crystal	functional	remark	barrier height for holes going from SrGeO$_{3}$ to Sr$_{0.5}$Pb$_{0.5}$TiO$_{3}$ [eV]
SrGeO$_{3}$/Sr$_{0.5}$Pb$_{0.5}$TiO$_{3}$ heterojunction, coherently strained to (001)-oriented KTaO$_{3}$	an ML model of a dielectric-dependent hybrid with spin–orbit coupling	this method failed a lab check	-0.84